film of Ta on InGaP2(001) by ML-DFT-r2SCAN => interface energy per unit area -0.41 J m-2
C11H16N2O3 [P-1] by ML-r²SCAN, quasi-harmonic to first order => α_V/3 at 300 K (r2SCAN) 23.5 10⁻⁶/K
1L PtSe2 contacted by Ag(100) by ML-r²SCAN+rVV10 with HSE06 band edges (remark: this method failed a lab check) => Schottky barrier to the conduction band 0.75 eV
Gd2TeO6 [C2/c] by ML-r²SCAN+U+rVV10 => E_f -2.82 eV per atom